Learned estimates of DFT results for materials that may not exist (not first-principles results):

[ML-r2SCAN+U+rVV10] Sr(OH)F in R3m: electron effective mass in the ab plane = 0.52 m₀